Machine-learning estimates, not calculations

- film of Cmcm NiB(010) on P4/mmm TiAl(001): ML-r²SCAN+rVV10 work of separation (WoS) 4.53 J/m²
- film of R-3m Sr3P2O8(0001) on P-3m1 Mg3Sb2(10-11): ML-r²SCAN+rVV10 work of separation (WoS) 0.7 J/m²
- film of P63/mmc Ru(10-11) on R-3 Mo3Te4(10-11): ML-r²SCAN+rVV10 work of separation (WoS) 2.2 J/m²
- film of C2/c Cu6Sn5(100) on Im-3m Fe(110): ML-r²SCAN+rVV10 work of separation (WoS) 2.81 J/m²
- film of Fm-3m CdF2(110) on C2/m Al2O3(100): ML-r²SCAN+rVV10 work of separation (WoS) 1.23 J/m²
- Ca(001)/Ta-terminated tungsten carbide-type TaN(0001) stack: ML-r²SCAN+rVV10 (remark: this method has passed no lab check, and failed one on pairs that react) interfacial cleavage energy 2.49 J/m²
- film of Fd-3m LuIr2(100) on Pm-3m LaSn3(100): ML-r²SCAN+rVV10 work of separation (WoS) 2.89 J/m²
- Pb(001) on Nb-ended NbB2(0001) (aluminium diboride structure): ML-r²SCAN+rVV10 (remark: this method has passed no lab check, and failed one on pairs that react) interfacial cleavage energy 2.63 J/m²
- film of P-421m AgYTe2(100) on R-3m CuInO2(11-20): ML-r²SCAN+rVV10 work of separation (WoS) 1.06 J/m²
- P6422 TaSi2(10-10) on Pnma SrRuO3(100): ML-r²SCAN+rVV10 work of separation (WoS) 3.11 J/m²
- film of P63/mmc Pm(0001) on Pm-3n Nb3Ge(111): ML-r²SCAN+rVV10 work of separation (WoS) 3.1 J/m²
- Zr(0001)/MoSi-terminated Mo3Si(001) stack: ML-r²SCAN+rVV10 (remark: this method has passed no lab check, and failed one on pairs that react) interfacial cleavage energy 4.01 J/m²